Surrogate-model predictions

We ran ML-r²SCAN+rVV10 on I4/mmm TiGa3(101) on P42/mnm RuIn3(101) (remark: this method failed a lab check: work of separation) and found that its work of separation is 2.4 J/m².